# Machine-learning estimates for known or invented materials (not calculations)

tetragonal Mg4NiO5 (I4/mmm), (1 0 3)-oriented surface
functional: ML-r2SCAN
valence band maximum below the vacuum level: 4.50 eV

SrTiO3/Ca0.5Pb0.5Sn0.5Ti0.5O3 interface, (001) orientation, at the in-plane lattice constant of BaZrO3
functional: an ML model of a dielectric-dependent hybrid+SOC
remark: this method failed a lab check
ΔEv (first layer relative to the second layer): -0.32 eV

non-crystalline 78.8SiO2–11.5Y2O3–9.7Al2O3 (mol%)
functional: ML-r2SCAN
remark: a learned potential made the glass
estimated E_gap (incl. tail states): 4.72 eV

NiTi deposited on amorphous HfSiO4, with 2 interfacial O atoms per nm²
functional: ML-r2SCAN
remark: a learned potential made the glass; this method failed a lab check
effective workfunction Φ_eff: 4.13 eV

YRh5 on BeTe(001)
functional: ML-r2SCAN
energy per unit interface area: -0.54 J/m2

ML BiOBr/HfTe2
functional: ML-r²SCAN+rVV10 with HSE06 band edges
remark: this method failed a lab check
n-type Schottky barrier: 0.00 eV

Gd2MoO5 (Cm), (11-1) surface
functional: ML-r2SCAN
surface energy σ: 1.05 J/m2

C3Fe13 (R-3m), (01-11) surface
functional: ML-r2SCAN
surface energy σ: 2.34 J/m2

face-centered cubic Au(100) covered by tetragonal CoPt(100), lattice match 4
functional: ML-r²SCAN+rVV10
remark: this method failed a lab check
work of separation: 3.23 J/m2

In0.8125Ga0.1875As0.3125P0.6875/CdxMg1−xS (x = 0.4375) interface, (001) orientation, at the in-plane lattice constant of In0.5625Ga0.4375P
functional: ML-HSE06+SOC
remark: this method failed a lab check
ΔEc (second layer relative to the first layer): 0.33 eV

triclinic SrHgP2Pb3O13 (P-1)
functional: ML-r2SCAN
hole effective mass mh*: 3.9 m0

Al3Ga6P2Se4 (Pmm2)
functional: ML-r2SCAN
intrinsic resistivity at 300 K: 44.0 μΩ-cm

ML WS2/Ru(10-10)
functional: ML-r²SCAN+rVV10 with HSE06 band edges
remark: this method failed a lab check
n-type Schottky barrier: 0.87 eV

orthorhombic LiTh2N3 (Immm), neutral vacant N site (VN), N-rich limit
functional: ML-r2SCAN
formation energy: 2.77 eV

AgMg(110) on Nb2O5(111) (B-type pentoxide structure)
functional: ML-r²SCAN+rVV10 with HSE06 band edges
n-type Schottky barrier: 0.35 eV

solid solution of cadmium in gold at a temperature of 600 K
functional: ML-r2SCAN
ΔG_seg (bulk → GB): -0.23 eV

triclinic RbH3Cr2O6 (P-1)
functional: ML-r2SCAN
clamped-ion dielectric permittivity ε(∞): 3.45

tetragonal Cs4PtPd2 (I-42d)
functional: ML-HSEsol
ΔHf: 0.03 eV per atom

ML PtTe2/As(0001)
functional: ML-r²SCAN+rVV10
unrelaxed work of separation W_sep: 0.30 J/m2

Ba5Te4S (Immm), La on Ba's site
functional: ML-HSE06
remark: further charges may be stable
(0/+1) defect level above the top of the valence band: 2.37 eV

amorphous Zn53Sn37Mg10 oxide
functional: ML-r2SCAN
remark: a learned potential made the glass
DC dielectric constant: 14.1

Ti3Pd2AuBN2 (P3m1), (0001) surface
functional: ML-r2SCAN
surface energy σ: 1.00 J/m2

tetragonal Hg4SbBi3 (I4/mmm)
functional: ML-r2SCAN
ΔHf: 0.11 eV per atom

amorphous Ga45As35Zn10Si10 oxide
functional: ML-r²SCAN+rVV10
remark: a learned potential made the glass
E: 73 GPa